Read every value below as a machine-learned estimate of what the stated method would give, not as a calculation or measurement. Some random noise has been added.

With exchange and correlation described by ML-estimated r2SCAN, the interfacial segregation energy for Te on a host lattice site at the interface that Si(001) forms with NbAu2 (remark: an idealized interface) is -1.6 eV.
If you need the pair binding energy for the Cu interstitial paired with the B_Si substitutional defect at nearest-neighbour distance in orthorhombic Si2N2O (remark: all defects neutral), ML-estimated HSE06 gives 5.1 eV.
For reference, the ML-estimated r2SCAN+rVV10 work of separation after relaxation for the Ag(111)/Ca-ended CaSnO3(010) (orthorhombic perovskite structure) junction incorporating Mg at a coverage of 0.85 ML (remark: this method failed a lab check: a work of adhesion's change between two substrates) is 1.5 J/m².
With ML-estimated HSE06, the neutral complex binding energy for a substitutional Ni atom adjacent to Ti at an interstitial site in Ge is 2.08 eV.
The ML-estimated r2SCAN prediction for the interface segregation energy (referenced to the dopant inside the semiconductor, negative if the best interface site attracts it) of one Zn atom in an interstitial position at the interface between Yb (fcc) and Ge(110) (remark: an idealized interface) is -2.70 eV.
Turning to a substitutional Te atom located at the Si(110)/FeCo2Si boundary (remark: an idealized interface), the ML-estimated r2SCAN segregation energy per atom (most stable interface position minus a position inside the semiconductor) amounts to -1.70 eV.
Turning to Ag(001) in contact with Si-ended V3Si(111) (A15 structure) across an interface containing 1.2e15 atoms/cm² of C (remark: not checked against measurements), the ML-estimated r2SCAN relaxed interfacial work of separation amounts to 1.3 J/m².
The ML-estimated r2SCAN+rVV10 prediction for the relaxed separation work (lower of the values for leaving the impurity on the film or on the substrate) of a layer of Sc(0001) on a substrate of B-ended aluminium diboride-type ZrB2(0001) with 13.2 atoms/nm² of Zr sandwiched between them (remark: this method has passed no lab check, and failed one on pairs that react) is about 4.10 J/m².
[ML-estimated r2SCAN] The interface segregation energy for the W (bcc)/Ge(001) heterointerface hosting Nb at an interstitial site (remark: an idealized interface) is -2.7 eV.
For Ti2Pd on Si(110) with the Bi-on-Si substitution at the interface (remark: an idealized interface), we find the ML-estimated r2SCAN segregation energy (final minus initial energy as the dopant leaves the semiconductor interior for the best interface site) to be about -1.9 eV.
Within the ML-estimated r2SCAN approximation, the dopant segregation energy (best interface site relative to the semiconductor interior, negative if the interface is preferred) for an interface between Al (fcc) and Si(001) containing an interstitial Hf atom (remark: an idealized interface) takes the value -2.29 eV.
With ML-estimated r2SCAN, the interface segregation energy for an extra vanadium atom between lattice sites where Cr meets Si(001) (remark: an idealized interface) is -2.45 eV.
Method: ML-estimated HSE06; property: sequential binding energy (energy with which the preformed neutral cluster holds one further neutral interstitial); structure: one Co atom in an interstitial position held at the vacancy-dopant cluster B2V in germanium; value: about 3.8 eV.
ML-estimated r2SCAN relaxed separation energy per unit area for CuAu(101) on molybdenum disilicide-type WSi2(101) with 1.2e15 B atoms per square centimetre where the two meet (remark: not checked against measurements): 1.96 J/m².
What does ML-estimated HSE06 give for the cluster binding energy (isolated neutral vacancy and dopants minus the neutral cluster) of a cluster of one Al and one Be substituted next to a vacancy in silicon? 2.73 eV.
